Estimates for ideal, clean interfaces

CoGe<sub>2</sub>(110) on CdSiAs<sub>2</sub>(110) | ML-predicted r²SCAN+rVV10 (remark: this method failed a lab check: work of separation) | work of separation: 1.6 J/m²
Ti<sub>2</sub>O(0001) on Nb<sub>4</sub>AlC<sub>3</sub>(0001) | ML-predicted r²SCAN+rVV10 | work of separation: 4.6 J/m²
hexagonal C(0001) on Ag(111) | ML-predicted r²SCAN+rVV10 | work of separation: 0.5 J/m²
SrRuO<sub>3</sub>(100) on SiC(110) [F-43m] | ML-predicted r²SCAN+rVV10 (remark: this method failed a lab check: work of separation) | work of separation: 3.4 J/m²
Sc(0001) bonded to polar orthorhombic hafnia-structured HfO<sub>2</sub>(100) | ML-predicted r²SCAN+rVV10 (remark: this method failed a lab check: a work of adhesion's change between two substrates) | work of separation: 2.4 J/m²
Immm RbO(011) on R-3m B6P(10-11) | ML-predicted r²SCAN+rVV10 | work of separation: 0.6 J/m²
FeAl<sub>6</sub>(100) on TiRe(110) | ML-predicted r²SCAN+rVV10 | work of separation: 4.1 J/m²
Cu<sub>2</sub>MgSiS<sub>4</sub>(010) on KLaO<sub>2</sub>(0001) | ML-predicted r²SCAN+rVV10 | work of separation: 0.3 J/m²
Ti<sub>5</sub>Al<sub>2</sub>C<sub>3</sub>(0001) on BaAu<sub>2</sub>O<sub>4</sub>(100) | ML-predicted r²SCAN+rVV10 (remark: this method failed a lab check: work of separation) | work of separation: 6.6 J/m²
VN(100) on PbZrO<sub>3</sub>(011) | ML-predicted r²SCAN+rVV10 (remark: this method failed a lab check: work of separation) | work of separation: 0.9 J/m²
Pd<sub>13</sub>Te<sub>3</sub>(100) on Te<sub>2</sub>SO<sub>7</sub>(010) | ML-predicted r²SCAN+rVV10 (remark: this method failed a lab check: work of separation) | work of separation: 0.4 J/m²
PrHg(110) on LaAsTe(001) | ML-predicted r²SCAN+rVV10 (remark: this method failed a lab check: work of separation) | work of separation: 1.2 J/m²